Quick answer: Eu0.2K4.8AuP2 (P63/mmc, No. 194) has a room-temperature ML-estimated bulk modulus of 22.6 GPa.

Chapter 3 focuses on LiAu2.91Cu0.09 (Pm-3m, No. 221), with an ML-estimated bulk modulus of 142 GPa.

S3Te — ML-estimated compression modulus: 14.6 GPa

By comparison, the ML-estimated bulk modulus of Hf0.04Mo0.96Se2 is 39 GPa.

Mn0.74Nb0.26Cu3 features an ML-estimated bulk modulus of 138 gigapascals.

Nominal ML-estimated bulk modulus B of Co2H9NO11V2: 36.5 gigapascals

material=CPd2W3, property=ML-estimated bulk modulus, value=250 gigapascals

The ML-estimated compression modulus of boron monohydride (BH) takes the value 20 GPa.

Exercise 4. Use the fact that the ML-estimated bulk modulus of PdTbTi is 123 GPa.

At ambient conditions the ML-estimated compression modulus of Nb3.14Ge0.86 (Pm-3n, No. 223) is 170 GPa.